a PtTe/4H-SiC(000-1) Schottky junction was studied in ML-r2SCAN, where its γ_int equals 0.73 J/m^2.
Within ML-r2SCAN, a MgIn/ZnSe(110) Schottky junction is found to have a γ_int of -0.43 J/m^2.
a NbN/ZnO(0001) Schottky junction was studied in ML-r2SCAN, where its γ_int equals -1.77 J/m^2.
PtSn on Ge(111) was studied in ML-r2SCAN, where its γ_int equals 0.54 J/m^2.
Within ML-r2SCAN, an Yb₃Si₅/CdS(0001) Schottky junction is found to have a γ_int of -0.96 J/m^2.
a CuGa₂/c-BN(001) Schottky junction was studied in ML-r2SCAN, where its γ_int equals 4.31 J/m^2.
Within ML-r2SCAN, a VB₂/BAs(001) Schottky junction is found to have a γ_int of 2.06 J/m^2.
Ti5Sn3 on diamond(001) was studied in ML-r2SCAN, where its γ_int equals 3.01 J/m^2.
a HfRh₃/Si(001) Schottky junction, with interfacial Hf was studied in ML-r2SCAN, where its γ_int equals -0.99 J/m^2.
a LaH₂/H-terminated diamond(001) Schottky junction was studied in ML-r2SCAN, where its γ_int equals 1.01 J/m^2.
a LaNi₃/β-Ga₂O₃(001) Schottky junction was studied in ML-r2SCAN, where its γ_int equals -2.19 J/m^2.
Within ML-r2SCAN, a NiGa/GaN(0001) Schottky junction is found to have a γ_int of 1.42 J/m^2.